compound  space group  method  Poisson's ratio
Ca12V9Fe3Co4  Amm2  ML-r2SCAN meta-GGA  0.272